Machine-learning estimates, not calculations

{"compound": "Ge", "system": "P(i) migration, charge state +1", "method": "surrogate r2SCAN meta-GGA", "migration barrier [eV]": 0.45}
{"compound": "orthorhombic YF3", "space_group": "Pnma, no. 62", "system": "diffusion of the Se(F)-V(F) complex, charge state 0", "method": "ML-r2SCAN meta-GGA", "migration barrier [eV]": 1.43}
{"compound": "GeO2", "space_group": "P3121", "system": "C migration by the interstitial mechanism, α-quartz, charge 0", "method": "ML-predicted r2SCAN meta-GGA", "migration barrier [eV]": 2.29}
{"compound": "corundum Al2O3", "space_group": "R-3c, no. 167", "system": "diffusion of the Si(O)-V(O) complex, charge state +2", "method": "ML-predicted HSE06 hybrid DFT", "migration barrier [eV]": 3.05}
{"compound": "MgO (magnesium oxide)", "system": "P(i) migration, charge state +5", "method": "ML-estimated HSE06 hybrid DFT", "migration barrier [eV]": 3.23}
{"compound": "tetragonal SrTiO3", "space_group": "I4/mcm, no. 140", "system": "Se(i) migration, charge state +2", "method": "surrogate r2SCAN meta-GGA", "migration barrier [eV]": 1.16}
{"compound": "Si", "system": "diffusion of the C(Si)-V(Si) complex, charge state +1", "method": "ML-r2SCAN meta-GGA", "migration barrier [eV]": 2.6}
{"compound": "TiN (titanium nitride)", "system": "diffusion of the Al(N)-V(N) complex", "method": "ML-predicted r2SCAN meta-GGA", "migration barrier [eV]": 3.92}
{"compound": "InP (indium phosphide)", "system": "He(i) migration, charge state 0", "method": "ML-estimated r2SCAN meta-GGA", "migration barrier [eV]": 0.87}
{"compound": "tetragonal ZrO2", "space_group": "P42/nmc, no. 137", "system": "diffusion of the C(O)-V(O) complex, charge state 0", "method": "ML-predicted r2SCAN meta-GGA", "migration barrier [eV]": 1.81}
{"compound": "bixbyite In2O3", "space_group": "Ia-3, no. 206", "system": "diffusion of the N(O)-V(O) complex, charge state -1", "method": "estimated r2SCAN meta-GGA", "migration barrier [eV]": 2.29}
{"compound": "3C-SiC", "space_group": "F-43m, no. 216", "system": "diffusion of the La(C)-V(C) complex, charge state -2", "method": "ML-r2SCAN meta-GGA", "migration barrier [eV]": 5.12}
{"compound": "GaP (gallium phosphide)", "system": "diffusion of the Mn(Ga)-V(Ga) complex, charge state +1", "method": "ML-predicted r2SCAN meta-GGA", "migration barrier [eV]": 2.38}
{"compound": "rutile SnO2", "space_group": "P42/mnm, no. 136", "system": "Fe(i) migration, charge state +3", "method": "estimated r2SCAN meta-GGA", "migration barrier [eV]": 0.56}
{"compound": "garnet Y3Al5O12", "space_group": "Ia-3d, no. 230", "system": "Ge(i) migration, charge state +4", "method": "estimated r2SCAN meta-GGA", "migration barrier [eV]": 1.4}
{"compound": "fluorite-type CaF2", "space_group": "Fm-3m, no. 225", "system": "K(i) migration, charge state +1", "method": "surrogate HSE06 hybrid DFT", "migration barrier [eV]": 1.97}
{"compound": "Ir", "space_group": "Fm-3m", "system": "vanadium migration by the vacancy mechanism, fcc, on Ir's site, paired with a vacancy of Ir", "method": "ML-estimated r2SCAN meta-GGA", "migration barrier [eV]": 2.3}
{"compound": "wurtzite BeO", "space_group": "P63mc, no. 186", "system": "Pd(i) migration, charge state 0", "method": "ML-estimated r2SCAN meta-GGA", "migration barrier [eV]": 0.67}
{"compound": "zinc-blende ZnS", "space_group": "F-43m, no. 216", "system": "Si(i) migration, charge state +2", "method": "surrogate r2SCAN meta-GGA", "migration barrier [eV]": 0.91}
{"compound": "ZnO (zinc oxide)", "system": "H(i) migration, charge state -1", "method": "surrogate HSE06 hybrid DFT", "migration barrier [eV]": 1.04}
{"compound": "zinc-blende BN", "space_group": "F-43m, no. 216", "system": "Ru(i) migration, charge state +1", "method": "ML-r2SCAN meta-GGA", "migration barrier [eV]": 1.85}
{"compound": "HfO2", "space_group": "P21/c", "system": "I migration by the interstitial mechanism, monoclinic, charge +1", "method": "estimated r2SCAN meta-GGA", "migration barrier [eV]": 1.87}
{"compound": "WC-type TaN", "space_group": "P-6m2, no. 187", "system": "diffusion of the Sr(N)-V(N) complex", "method": "ML-predicted r2SCAN meta-GGA", "migration barrier [eV]": 4.6}
{"compound": "GaN (gallium nitride)", "system": "Mo(i) migration, charge state +4", "method": "ML-estimated r2SCAN meta-GGA", "migration barrier [eV]": 1.71}